Machine-learning estimates for real and hypothetical materials (not calculations)

Zr₇Cu₇MoO₂₄ [R3̄] by ML-r2SCAN+U+rVV10 → bulk modulus B 211 GPa